- Mn-Cu-Al compound Mn$_{2}$CuAl (space group P4mm, no. 99), (001) surface: ML-RPBE CO adsorption energy (RPBE) -1.19 eV
- V$_{5}$Ge$_{2}$B(010) (space group Pmn2$_{1}$, no. 31): ML-RPBE E$_{ads}$(N) from RPBE -1.99 eV
- BaAuSn (space group Imm2), (103) surface: ML-r2SCAN E$_{ads}$(Cl) from r2SCAN -2.33 eV
- Mo$_{2}$OsB$_{2}$ (molybdenum osmium boride) (space group Pnnm, no. 58), (221) surface: ML-RPBE E$_{ads}$(Cl) from RPBE -1.26 eV
- KMo$_{3}$S$_{3}$ (potassium molybdenum sulfide) (space group P6$_{3}$/m, no. 176), (10-10) surface: ML-RPBE E$_{ads}$(H) from RPBE 1.06 eV
- Ag2ZnSiSe4 (space group I-4), (110) surface: an ML model of the study of adsorption in HSE06+D4 (starting from r2SCAN+rVV10's structures) S adsorption energy (HSE06+D4) 0.11 eV
- Y-Ni-Sn compound YNiSn$_{2}$ (space group Cmcm, no. 63), (135) surface: ML-RPBE E$_{ads}$(H) from RPBE 0.00 eV
- Zr2N2Te (space group P-3m1), (0001) surface: an ML model of the study of adsorption in HSE06+D4 (starting from r2SCAN's structures) O adsorption energy (HSE06+D4) 1.12 eV